# ML estimates for materials that may not exist

formula, space group, method, predicted bandgap [eV]
Hf2NbAu, Fm-3m, ML-r2SCAN meta-GGA, 0.0
Sr6Ti2In9Si7, C2/m, ML-r2SCAN meta-GGA, 0.0
Y2Zr4Ni7P7, P-3, ML-r2SCAN meta-GGA, 0.0
Fe2CoNi5Pt8, P4/mmm, ML-r2SCAN meta-GGA, 0.0